| crystal | space group | functional | static k value |
|---|---|---|---|
| Y2MnF8 | C2/m | ML-r2SCAN+U and HSE06 | 9.1 |
| Sn2TiO6 | Pbcn | ML-r2SCAN | 20.9 |